A fitted model's guesses for real and hypothetical materials (not first-principles results)

Ba₃Al₃Sb₉TeSe₈ [C2/m] by ML-HSE06 → predicted bandgap 1.05 eV
FrHS [P63/mmc] by ML-r2SCAN+rVV10 → predicted bandgap 3.21 eV
TiScSi [Fddd], (011) surface by ML-r²SCAN → E_ads of OH (r2SCAN) -2.56 eV
Na₂Al₂GeSe₆ [Fdd2] by ML-HSE06 → predicted bandgap 3.08 eV
a-Ge-Al-O (cation ratio Ge:Al = 73:27) by ML-r²SCAN (remark: a learned potential made the glass) → DC dielectric constant 6.65
BaMoO₃(100) grown on Te₂SO₇(010) by ML-r2SCAN+rVV10 (remark: this method failed a lab check) → interface separation energy 0.86 J/m2
HgBeTeSe [R3m] by ML-r²SCAN → high-frequency dielectric constant ε∞ (r2SCAN) 9.1
Ca₃AlP₃ [Pnma], substitutional strontium on the aluminum site (SrAl) by ML-r2SCAN with HSE06 band edges (remark: further charges may be stable) → E(0/-1) - E_VBM 0.17 eV
RuFe2 [Immm], (051) surface by ML-r²SCAN → E_surf 2.58 J/m2
a-Al₂₇.₇Si₁₃.₇O₃₈.₁N₂₀.₅ by ML-r2SCAN with HSE06's shift (remark: a learned potential made the glass; this method failed a lab check) → predicted E_Tauc 5.04 eV
Bi₃Te₂S₂ [C2/m] by ML-r2SCAN+rVV10 → G 9.1 GPa
Al host with Nb solute at T = 650 K by ML-r²SCAN → ΔG_seg at grain boundaries -0.37 eV
AlZn3 [Pm-3m] by ML-r²SCAN → average linear thermal expansivity at room temperature 24.1 ×10⁻⁶ K⁻¹
Fe3C-type Pt₃Si, (110) surface by ML-PBEsol → E_surf 1.71 J/m2
HgCdS (6.25% Hg)/GaAsP (6.25% P) heterostructure on InP(001) by ML-HSE06 + spin-orbit coupling (remark: this method failed a lab check) → conduction band offset Ec(GaAs₀.₉₃₇₅P₀.₀₆₂₅) − Ec(Hg₀.₀₆₂₅Cd₀.₉₃₇₅S) 0.27 eV
CuRh in contact with a-ZrO₂, interfacial oxygen 7 nm⁻² by ML-r²SCAN (remark: a learned potential made the glass) → work of separation W_sep without relaxation 2.31 J/m2
a-Al₀.₉Y₀.₁O₁.₅/Ga₂AsSb insulator-semiconductor interface by ML-r2SCAN with hybrid band edges (remark: a learned potential made the glass; this method failed a lab check) → conduction-edge offset (Al₀.₉Y₀.₁O₁.₅ relative to Ga₂AsSb) 2.60 eV
BaLa2F8 [Cmmm] by ML-r2SCAN+rVV10 → predicted bandgap 7.10 eV
a-(Ga₀.₈₂La₀.₁₈)₂O₃ by ML-r²SCAN (remark: a learned potential made the glass) → predicted band gap (tail states included) 3.42 eV
Hf₄Ti₃ [P6̄] by ML-r²SCAN → ΔEf 0.03 eV atom⁻¹
a-La₂Sr₂O₅/GaN insulator-semiconductor interface by ML-r2SCAN with hybrid band edges (remark: a learned potential made the glass; this method failed a lab check) → conduction-edge offset (La₂Sr₂O₅ relative to GaN) 1.35 eV
Ga₅O₃N₃ [Pmm2] by ML-r²SCAN → ε(0) 8.9
Ni(IO₃)₂ [Pa3̄] by ML-r2SCAN+U (remark: without LO-TO splitting) → maximum zone-center phonon frequency (no LO-TO splitting) 823 cm-1
SrAuSn₂ [Cmcm] by ML-PBEsol + spin-orbit coupling → electron-phonon resistivity at 300 K 31.2 micro-ohm cm
Mg₄Mn₇Ni₆Se₂O₃₇ [Cm] by ML-r2SCAN+U → hole eff. mass 6.3 m0
KPt(SO₄)₂·H₂O [P2₁/c] by ML-HSE06 → predicted bandgap 2.36 eV
MgGaAsS [R3m], (112̄0) surface by an ML model of the study of adsorption in HSE06+D4 (starting from r2SCAN's structures) → ΔE_ads of O (HSE06-D4) 0.48 eV
Cd5ZnO6 [C2/m], interstitial H by an ML model of the study of a defect (r2SCAN, against HSE06's band edges) (remark: further charges may be stable) → defect formation energy for a midgap Fermi level, minimized over the allowed atomic chemical potentials -0.45 eV
MnIrPdAu [I4̄], neutral manganese vacancy (VMn), Mn-rich by ML-r²SCAN → energy of formation 2.20 eV
CsKSnBr₆ [P312] by ML-r2SCAN+rVV10 → hole eff. mass 12.1 m0
Sr₅Zr₂N₇ [P1̄], nitrogen vacancy (VN) by ML-r2SCAN with HSE06 band edges (remark: further charges may be stable) → E(+1/0) - E_VBM 1.46 eV
ordered Hf₀.₅Zr₁.₅N [Amm2], (110) surface by ML-r2SCAN+rVV10 → work function Φ 3.59 eV